Values estimated by a neural network for possibly hypothetical materials (not simulated directly)

With ML-r²SCAN with hybrid band edges, we obtain for amorphous Ti0.7Y0.3O1.85 on monolayer WSe2 (remark: a learned potential made the glass; this method failed a lab check) an electron barrier of 0.43 eV.